According to ML-r2SCAN+rVV10 with HSE06 band edges, a cubic HfRu(111)/hexagonal perovskite Ba5Nb4O15(0001) Schottky contact (remark: this method failed a lab check) has a Schottky barrier to the conduction band of 0.29 eV. According to ML-r2SCAN+rVV10 with HSE06 band edges, Fd-3m ScNi2(100) on P41212 TeO2(100) (remark: this method failed a lab check) has a Schottky barrier to the conduction band of 1.44 eV. According to ML-r2SCAN+rVV10 with HSE06 band edges, a C15 MgCu2(100)/half-Heusler NdPdBi(100) Schottky contact (remark: this method failed a lab check; 4f levels left out) has a Schottky barrier to the conduction band of 0.28 eV. At the ML-r2SCAN+rVV10 with HSE06 band edges level, an orthorhombic YSi(001)/tetragonal RbAlF4(001) Schottky contact (remark: this method failed a lab check) shows a Schottky barrier to the conduction band of 3.14 eV.